monoclinic CsSe2 (cesium selenide) (C2/m) | ML-r2SCAN+rVV10 | Debye temperature 129 K
Ba3LaAg4 (C2/m) | ML-r2SCAN | Debye temperature 139 K
tetragonal La3Ga6Si5Sb (I-4) | ML-r2SCAN+rVV10 | Debye temperature 273 K
BiIn2 (Fm-3m) | ML-r2SCAN | Debye temperature 116 K
cubic Sc2Re21B6 (scandium rhenium boride) (Fm-3m) | ML-r2SCAN | Debye temperature 411 K
Mn4Zn3Ga (Im-3m) | ML-r2SCAN | Debye temperature 367 K
Mg11Cr2Ge11 (P4/nbm) | ML-r2SCAN | Debye temperature 343 K
triclinic C9H12N8 (P-1) | ML-r2SCAN+rVV10 | Debye temperature 365 K
Hf3Ti2Sn3 (P63/mcm) | ML-r2SCAN | Debye temperature 297 K
UCu2Si2 (I4/mmm) | ML-r2SCAN | Debye temperature 385 K
rhombohedral tin ditelluride (R-3m) | ML-r2SCAN+rVV10 | Debye temperature 132 K
monoclinic Hf6Mg2V2Zn intermetallic (C2/m) | ML-r2SCAN | Debye temperature 266 K